A fitted model's guesses (not first-principles results):

## Cd3Fe3IrO12 (P-3m1)
ML-r2SCAN+U results
colour CIELAB (L*): 59.6